Estimated by a model fitted to DFT

P6_3/mmc CaIn2P2 (0001) covered by Fm-3m TbN (100) / ML-r2SCAN+rVV10 / work of separation (WoS) 1.1 J/m^2
P312 SrGeTeO6(11-20) on Fm-3m LiF(100) / ML-r2SCAN+rVV10 / work of separation (WoS) 0.6 J/m^2